About these data: all values are estimated by a machine-learned model of the named method and are neither calculated nor measured. Some random noise has been added.

The entry for the Al interstitial and Mo occupying one Ga site on neighbouring sites in InGaAs2 records the ML-predicted HSE06 defect binding energy (pair and separate parts all uncharged, positive means bound) as 0.49 eV.
When the Mo3Ge/Si(111) heterointerface hosting Ti at an interstitial site (remark: an idealized interface) is treated with ML-predicted r2SCAN, the segregation energy (energy change on moving the dopant from inside the semiconductor to its most stable interface site) is -2.1 eV.
The ML-predicted HSE06 result for the pair binding energy (neutral charge states, negative if unbound) of the nearest-neighbour configuration of a single Br atom replacing O and a single Ga vacancy in β-Ga2O3 is 5.3 eV.
Evaluating the relaxed adhesion energy (work per area to split the interface, minimized over which surface keeps the impurity) for an overlayer of Co(0001) on quartz-type SiO2(0001) with 4.9 F atoms per square nanometre at the buried interface (remark: not checked against measurements) with ML-predicted r2SCAN gives about 0.1 J/m².
The short answer is that the ML-predicted r2SCAN dopant segregation energy (positive if the dopant prefers the semiconductor interior to every interface site) for a substitutional C atom at the Si(110) face beneath a layer of CoSi (remark: an idealized interface) is -0.1 eV.
Within the ML-predicted HSE06 approximation, the neutral-state binding energy for Y occupying one In site immediately neighbouring the In monovacancy in InP (F-43m) takes the value about 0.56 eV.
The ML-predicted HSE06 value of the pair binding energy (neutral charge states, negative if unbound) for Ni occupying one Si site directly beside an extra Ta atom between lattice sites in silicon is 2.35 eV.
For a system consisting of a single In atom replacing Ge in the interfacial region of PtGe2/Ge(001) (remark: an idealized interface), the ML-predicted r2SCAN interfacial dopant segregation energy is -1.6 eV.
With the ML-predicted HSE06 functional, the pair stabilization energy (energy saved by combining two neutral defects into a neutral complex) for the nearest-neighbour pair of a vacancy and a single Ag atom replacing C in diamond works out to 8.5 eV.
For the Sc_i defect and the Sb-on-Ge substitution on neighbouring sites in SiGe, ML-predicted HSE06 gives the binding energy (drop in energy from two distant neutral defects to one neutral pair) as 0.1 eV.
